Estimates for ideal, clean interfaces

Task: estimate the ML-r²SCAN+rVV10 result for a Pd3Sn(111)/tetragonal YSi2(103) stack.
Answer: work of separation 2.48 J/m²

Task: estimate the ML-r²SCAN+rVV10 result for Im-3m Fe(110) on Cmcm ZrTe5(010).
Answer: work of separation 1.37 J/m²

Q: What does ML-r²SCAN+rVV10 give for I4/mmm TiGa3(001) on Fm-3m Ni(100)?
A: The work of separation is 4.22 J/m².

Q: What does ML-r²SCAN+rVV10 give for a cubic C(100)/ZrSe3(001) stack?
A: The work of separation is 1.23 J/m².

Task: estimate the ML-r²SCAN+rVV10 result for a Zr(0001)/MnPt(101) stack.
Answer: work of separation 4.07 J/m²

Q: What does ML-r²SCAN+rVV10 give for Zr(0001) bonded to LaPO4(010) (remark: this method failed a lab check: a work of adhesion's change between two substrates)?
A: The work of separation is 1.06 J/m².

Q: What does ML-r²SCAN+rVV10 give for Pt(001) bonded to MgTiO3(0001) (remark: this method failed a lab check: a work of adhesion's change between two substrates)?
A: The work of separation is 1.05 J/m².

Q: What does ML-r²SCAN+rVV10 give for a NiAl(110)/Bi12GeO20(110) stack (remark: this method failed a lab check: work of separation)?
A: The work of separation is 1.37 J/m².